A fitted model's guesses for materials that may not exist (not first-principles results):

[ML-r2SCAN+rVV10] Pna21 ZnSiN2(010) on Amm2 BaTiO3(010) (remark: this method failed a lab check): work of separation = 1.68 J m⁻²
[ML-r2SCAN+rVV10] cubic PbSe(100)/cubic C(110) interface, fit 4 (remark: this method failed a lab check): work of separation = 1.18 J m⁻²
[ML-r2SCAN+rVV10] ilmenite-type CaSnO3(10-14)/cubic CdTe(110) interface (remark: this method failed a lab check): work of separation = 0.59 J m⁻²
[ML-r2SCAN+rVV10] monoclinic TaSb2(10-1)/hexagonal Be(0001) interface (remark: this method failed a lab check): work of separation = 1.19 J m⁻²
[ML-r2SCAN+rVV10] hexagonal Ti(10-11)/rhombohedral Bi2GeTe4(0001) interface (remark: this method failed a lab check): work of separation = 2.34 J m⁻²
[ML-r2SCAN+rVV10] P-3m1 BaMg2As2(10-11) on Cmc21 Ca3Ti2O7(100) (remark: this method failed a lab check): work of separation = 0.99 J m⁻²
[ML-r2SCAN+rVV10] rhombohedral LaCuO3(11-20)/cubic CsCl(100) interface (remark: this method failed a lab check): work of separation = 0.55 J m⁻²
[ML-r2SCAN+rVV10] trigonal SnS2(0001)/SiO2(100) [P41212] interface (remark: this method failed a lab check): work of separation = 0.79 J m⁻²